Machine-learning estimates, not calculations

P6/mmm ThNi2(10-10) on P21/m In6S7(101) by ML-r2SCAN+rVV10 (remark: this method failed a lab check: work of separation) => work of separation 2.6 J/m²
hexagonal Mg(10-11) on a cubic BP(110) substrate by ML-r2SCAN+rVV10 (remark: this method failed a lab check: work of separation) => work of separation 2 J/m²
cubic SrHg(110) on a tetragonal W5Si3(110) substrate by ML-r2SCAN+rVV10 => work of separation 2.1 J/m²
B2 TbMg(111) on a pyrite-type PdSb2(111) substrate by ML-r2SCAN+rVV10 => work of separation 3 J/m²
Fm-3m LaSe(100) on P6/mmm YCo5(0001) by ML-r2SCAN+rVV10 => work of separation 2.6 J/m²
orthorhombic Sr3As4(110) on a cubic RbF(100) substrate by ML-r2SCAN+rVV10 => work of separation 0.4 J/m²
Im-3m Fe(111) on R-3 Ba2BiSbO6(10-14) by ML-r2SCAN+rVV10 (remark: this method failed a lab check: work of separation) => work of separation 1.8 J/m²
hexagonal LaCu2(10-11) on a tetragonal WO3(001) substrate by ML-r2SCAN+rVV10 (remark: this method failed a lab check: work of separation) => work of separation 2 J/m²
Pm-3m ZrRu(111) on P-3m1 Nd2O2Se(01-11) by ML-r2SCAN+rVV10 (remark: this method failed a lab check: work of separation) => work of separation 1.9 J/m²
tetragonal Sn(100) on an orthorhombic Ca3GeO(110) substrate by ML-r2SCAN+rVV10 (remark: this method failed a lab check: work of separation) => work of separation 1.4 J/m²
hexagonal Be(0001) on a cubic CdTe(111)B substrate by ML-r2SCAN+rVV10 (remark: this method failed a lab check: work of separation) => work of separation 0.6 J/m²
trigonal SrMg2Sb2(0001) on a tetragonal PbTiO3(100) substrate by ML-r2SCAN+rVV10 => work of separation 1.3 J/m²
bcc Cr(110) on a tetragonal Ti2N(210) substrate by ML-r2SCAN+rVV10 => work of separation 3.6 J/m²
I4/mmm VNi3(112) on Im-3m Li(100) by ML-r2SCAN+rVV10 => work of separation 2.2 J/m²
Al3Sc(111) on top of C40-type TaSi2(10−11) by ML-r2SCAN+rVV10 (remark: this method has passed no lab check, and failed one on pairs that react) => work of separation 2.8 J/m²
cubic LaTe(100) on a cubic C(111) substrate by ML-r2SCAN+rVV10 (remark: this method failed a lab check: work of separation) => work of separation 3.3 J/m²
AgMg(110) on top of scheelite-type PbWO4(101) by ML-r2SCAN+rVV10 (remark: this method failed a lab check: a work of adhesion's change between two substrates) => work of separation 0.8 J/m²
bcc Ta(100) on an orthorhombic LiC(101) substrate by ML-r2SCAN+rVV10 (remark: this method failed a lab check: work of separation) => work of separation 2.6 J/m²
tetragonal CsAgO(110) on a tetragonal HfO2(101) substrate by ML-r2SCAN+rVV10 => work of separation 0.5 J/m²
F-43m GaAs(110) on P4/nmm NdSF(001) by ML-r2SCAN+rVV10 => work of separation 0.6 J/m²
cubic LaRu2(111) on a L12 HfIr3(111) substrate by ML-r2SCAN+rVV10 => work of separation 3.9 J/m²
B2 TiTc(111) on a cubic Pd13Te3(111) substrate by ML-r2SCAN+rVV10 => work of separation 5.1 J/m²
hexagonal YCuO2(11-20) on an orthorhombic RuAs2(001) substrate by ML-r2SCAN+rVV10 => work of separation 1.3 J/m²
I4/m Ga2Te5(100) on P63mc InN(10-10) by ML-r2SCAN+rVV10 => work of separation 0.5 J/m²